Estimated by a model fitted to DFT

crystal	space group	system	theory	result
monoclinic HfO2	P21/c	Br on O's site next to C on O's site	surrogate HSE06	complex binding energy ((Br$_{O}$-C$_{O}$)[5+] formed from Br$_{O}$[1+] + C$_{O}$[4+], positive if bound) -0.1 eV
4H-silicon carbide	-	complex formed by a phosphorus atom occupying a silicon lattice site and a carbon monovacancy	surrogate HSE06	complex binding energy ((P$_{Si}$-V$_{C}$)[3+] formed from P$_{Si}$[1+] + V$_{C}$[2+], positive if bound) -0.62 eV